Neural-network predictions for possibly hypothetical materials

With ML-r2SCAN, we obtain for monoclinic SrZn11Pt [C2/m] a plasma frequency of 5.31 eV.
With ML-r2SCAN, we obtain for Fe4Co3Rh [P4/mmm] a plasma frequency of 5.85 eV.
With ML-r2SCAN, we obtain for Y3In3Sn8Pt6 [P-62m] a plasma frequency of 3.39 eV.
With ML-r2SCAN, we obtain for orthorhombic Ba2InSn3 [Fmmm] a plasma frequency of 3.33 eV.
With ML-r2SCAN, we obtain for triclinic Ba3Lu2Cu14Sb3As10 [P1] a plasma frequency of 2.40 eV.
With ML-r2SCAN, we obtain for hexagonal VCrP [P-62m] a plasma frequency of 1.94 eV.
Calculations on cubic Hf3Sc14Al3V2Pd2 [F-43m] with ML-r2SCAN yield a plasma frequency of 1.05 eV.
With ML-r2SCAN, we obtain for tetragonal Ca2MgPd3Sb4 [P-4m2] a plasma frequency of 3.60 eV.
Calculations on hexagonal La6ZnSn2 [P-62m] with ML-r2SCAN yield a plasma frequency of 1.69 eV.
With ML-r2SCAN+rVV10, we obtain for orthorhombic La3Bi2Se [Immm] a plasma frequency of 3.17 eV.
Calculations on hexagonal Zr3IrAu2Mn3 [P-62m] with ML-r2SCAN yield a plasma frequency of 2.29 eV.
Calculations on orthorhombic Ca6Mn10Cu6Pd5 [Fmm2] with ML-r2SCAN yield a plasma frequency of 2.12 eV.
With ML-r2SCAN, we obtain for BaAu5Sn2 [Immm] a plasma frequency of 4.50 eV.
Calculations on hexagonal LaTaGe3 [P63/mmc] with ML-r2SCAN yield a plasma frequency of 2.84 eV.
Calculations on monoclinic Pd8Ga2As [C2/m] with ML-r2SCAN yield a plasma frequency of 4.48 eV.
Calculations on orthorhombic Nb5Rh [Cmmm] with ML-r2SCAN yield a plasma frequency of 5.36 eV.
Calculations on rhombohedral CaAgGa2 [R-3m] with ML-r2SCAN yield a plasma frequency of 4.91 eV.
Calculations on PdPtAl3 [P3m1] with ML-r2SCAN yield a plasma frequency of 5.54 eV.
With ML-r2SCAN, we obtain for Ca2WMg3Ga4 [P-4m2] a plasma frequency of 3.66 eV.
With ML-r2SCAN, we obtain for orthorhombic LaIr2Al10 [Cmcm] a plasma frequency of 2.60 eV.
With ML-r2SCAN, we obtain for Tl3Mn2CrS6 [C2/m] a plasma frequency of 1.81 eV.
Calculations on tetragonal Nb10Mo2CN7 [I4/m] with ML-r2SCAN, from the Fermi surface yield a mean plasma frequency of 3.76 eV.
Calculations on orthorhombic EuCu2Ga3 [Cmcm] with ML-r2SCAN yield a plasma frequency of 2.83 eV.
Calculations on tetragonal Sr4IrTe2 [I4/mmm] with ML-r2SCAN+rVV10 yield a plasma frequency of 2.22 eV.